compound  space group  theory  ρλ [×10⁻¹⁶ Ω m²]
intermetallic Rh$_7$In$_4$  P$\bar{6}$m2  ML-r²SCAN  18.1
CaLaTi$_2$Si$_4$Ag$_2$  Cmmm  ML-r²SCAN  30.9
lithium titanium iron nitride (LiTi$_{16}$Fe$_4$N$_{18}$)  R$\bar{3}$m  ML-r²SCAN  18.3
lanthanum gold silicide (La$_2$Au$_3$Si)  Imm2  ML-r²SCAN  20.8
scandium vanadium nitride (ScV$_7$N$_8$)  Pnma  ML-r²SCAN  41.0
intermetallic La$_3$Mg$_2$Ga  P$\bar{3}$m1  ML-r²SCAN  22.0
Ag$_2$Ga$_8$ZnSc$_3$Sr$_4$  P2$_1$/m  ML-r²SCAN  29.9
Zn$_3$Cs$_2$GeAs$_4$  C222  ML-r2SCAN+rVV10  406
intermetallic V$_2$Pt$_3$Ru$_3$  P1  ML-r²SCAN  13.0
intermetallic HfTaRu$_2$  Fm$\bar{3}$m  ML-r²SCAN  10.2
WGa2Al8  C2/m  ML-r²SCAN  17.7
ordered YSb$_{0.5}$As$_{0.5}$  P6$_3$/mmc  ML-r²SCAN  70